These calculated values have been blurred a little, so none is exact.

With approximate PBE0, the ε(6+/5+) − Ev for the (N(O)–Si(La)) defect complex in A-La2O3 (remark: N_O–Si_La(+6) may not be converged; N_O–Si_La(+5) may not be converged) is about 1.80 eV.
For a system consisting of the (P(Se)–Ta(W)) defect complex in 2H-Se2W, the approximate DFT-r2SCAN ε(0/-) − Ev is about 0.24 eV.
Q: What is the approximate PBE0 ε(0/-) − Ev for the (P(Si)–Si(Hf)) defect complex in zircon-type HfO4Si? A: about 5.20 eV.
The approximate PBE0 functional places the ε(-/2-) − Ev for Li on Al's site in wurtzite AlN (P63mc) at 2.54 eV.
Checked the approximate DFT-HSE06 ε(0/-) − Ev for Pd on Si's site next to interstitial H in diamond cubic Si (Fd-3m) and got 0.83 eV.
The entry for the (F(i)–F(i)) defect complex in monoclinic O2Zr (remark: the host may rearrange around F_i–F_i(0)) records the approximate PBE0 ε(0/2-) − Ev as 2.87 eV.
With the approximate DFT-HSE06 functional, the ε(-/3-) − Ev for the N(i) defect in m-HfO2 (remark: N_i(-3) can rearrange into a lower defect; the host may rearrange around N_i(-3); N_i can rearrange into a lower defect) works out to about 3.72 eV.
What does approximate DFT-r2SCAN give for the ε(2+/2-) − Ev of C on N's site next to a vacancy of Al in wurtzite AlN (P63mc) (remark: C_N–v_Al(+2) can rearrange into a lower defect; C_N–v_Al(+2) may not be converged; C_N–v_Al can rearrange into a lower defect)? 1.85 eV.
The approximate PBE0 data give the ε(3+/+) − Ev for the (Cl(O)–Si(Zr)) defect complex in monoclinic O2Zr (P21/c, monoclinic) (remark: the host may rearrange around Cl_O–Si_Zr(+3)) as 0.66 eV.
Turning to the (S(O)–V(O)) defect complex in β-Ga2O3, the approximate PBE0 ε(2+/0) − Ev amounts to about 3.10 eV.
The ε(+/0) − Ev for the (Mo(W)–V(W)) defect complex in 2H-Se2W (remark: at or just beyond a band edge in HSE06), according to approximate DFT-r2SCAN, is about -0.04 eV.
